Estimates, from a fitted model

Columns: ML-estimated high-frequency dielectric constant; ML-estimated Debye temperature θ_D [K]; ML-estimated relative permittivity; ML-estimated incompressibility [GPa]
ordered LiGaSe0.5S1.5 4.7, 330, 7.8, 48.6
Cs3Fe2SnBr13 3.6, 120, 7.1, 11.9
Cd0.3Mg0.7S 4.1, 300, 7.4, 60
Y2CoSe2O2 6.0, 290, 16.4, 82
Tb3InGa3AsSe12 7.3, 220, 15.5, 46.5
Tl0.2K1.8MnSe2 4.4, 180, 9.2, 23.1
Te2Cl (ditellurium chloride) 12, 160, 31.3, 22.5
Na2Fe2RhF9 2.2, 360, 6.9, 62
Si3(BiS3)4 9, 220, 27.9, 32.4
MnGe2Se4 (space group R-3m, no. 166) 12, 200, 18.4, 37.8
Al0.108La0.012Ga0.38In0.5P 9, 350, 12.1, 77
Cd0.62Zn0.38O (space group Fm-3m, no. 225) 5.0, 380, 19.5, 158
AgGa0.2Al0.8S2 5.2, 270, 7.8, 70
NaNbSiO5 (space group Pnma, no. 62) 3.6, 530, 22.3, 87
HfTiSi2O8 4.0, 650, 12.8, 214
Ru0.9Br0.1S1.97 (space group Pa-3, no. 205) 13, 510, 16.4, 173